Machine-learning estimates, not calculations

3C-SiC, Bi_C–V_C complex in the 0 charge state by ML-predicted r2SCAN -> rate-limiting migration barrier 5.73 eV
monoclinic HfO2, In on Hf's site next to a vacancy of Hf by ML-estimated HSE06 -> binding energy (positive if they attract) (between neutral defects) 0.8 eV